According to ML-r²SCAN, W7Si3 (space group #129) has a wavelength of the reflectance dip of 514 nm.